Q: What does ML-r2SCAN+rVV10 with HSE06 band edges give for a Pm-3m TbMg (110)/Pm-3m K$_{3}$OI (100) stack (remark: this method failed a lab check; 4f levels left out)?
A: The Schottky barrier Φ$_{n}$ is -0.2 eV.

Q: What does ML-HSE06 + spin-orbit coupling give for the junction between InP and InP$_{0.125}$As$_{0.875}$ (substrate: In$_{0.3125}$Al$_{0.6875}$Sb(001)) (remark: this method failed a lab check)?
A: The valence band discontinuity ΔE$_{v}$ (positive if higher in InP) is -0.2 eV.

Q: What does ML-r2SCAN+rVV10 give for Be and Ga on each other's sites in BeGa2Se4 (I-42m) (charge: 0)?
A: The antisite pair formation energy (nearby sites) is 0.5 eV.

Q: What does ML-DFT (r2SCAN) give for the neutral barium vacancy (VBa) in Pd$_{4}$Ba (I4/mmm) (barium chemical potential at its upper limit)?
A: The formation enthalpy is 4.5 eV.